Surrogate-model predictions

{"formula": "WS2", "sg": "P63/mmc", "case": "Ge migration by the interstitial mechanism, bulk 2H, charge +2", "xc": "surrogate HSE06", "rate-limiting migration barrier [eV]": 1.43}
{"formula": "zinc-blende ZnTe", "case": "Cl on Te's site next to Y on Zn's site", "xc": "ML-estimated HSE06", "remark": "shallow levels aren't counted", "ε(+2/0) above the valence band maximum [eV]": 1.34}
{"formula": "In0.5Ga0.5As, with In and Ga in alternate (001) planes (the real alloy is mostly random)", "case": "Zn at a site normally held by Ga as a nearest neighbour of one Ta atom in place of a host In atom", "xc": "ML-HSE06", "binding energy (positive if they attract) (Fermi level at mid-gap) [eV]": 0.52}
{"formula": "alpha-quartz SiO2", "sg": "P3221", "case": "Ca occupying one Si site paired with Mg on the Si sublattice at nearest-neighbour distance", "xc": "surrogate HSE06", "binding energy at E_F = the valence band's top [eV]": 1.3}
{"formula": "silicon", "case": "nearest-neighbor pair of a S atom occupying a Si site and Br at a Si site", "xc": "surrogate HSE06", "binding energy, neutral complex from neutral partners [eV]": 2.3}
{"formula": "monoclinic Ga2O3", "case": "extra Fe atom between lattice sites adjacent to K at an interstitial site", "xc": "ML-predicted HSE06", "remark": "shallow levels aren't counted", "transition level above valence band (+3/+2) [eV]": 1.77}
{"formula": "c-In2O3", "case": "Be on In's site next to Sn on In's site", "xc": "ML-estimated HSE06", "charge-conserving binding energy for Be_In(-1) + Sn_In(+1) → Be_In–Sn_In(0) [eV]": 0.43}
{"formula": "C", "sg": "Fd-3m", "case": "vacancy on the C sublattice next to B occupying one C site", "xc": "estimated HSE06", "remark": "shallow levels aren't counted", "E(-1/-2) − E_VBM [eV]": 3.28}
{"formula": "litharge-type SnO", "case": "substitutional As on the O sublattice next to a Fe interstitial", "xc": "surrogate HSE06", "pair binding energy at total charge +1 [eV]": 0.89}
{"formula": "alpha-Al2O3", "sg": "R-3c", "case": "Hf_Al-N_i complex", "xc": "estimated HSE06", "remark": "shallow levels aren't counted", "transition level above valence band (0/-1) [eV]": 7.22}
{"formula": "wurtzite GaN", "case": "B_Ga-Fe_i pair", "xc": "ML-HSE06", "binding energy of the neutral pair [eV]": 0.79}
{"formula": "Hf0.5Zr0.5O2 in hafnia's polar orthorhombic form, with Hf and Zr in alternate (001) planes", "case": "Ag on the Zr sublattice and C occupying one O site on neighbouring sites", "xc": "ML-estimated HSE06", "remark": "shallow levels aren't counted", "transition level above valence band (+5/+4) [eV]": 0.97}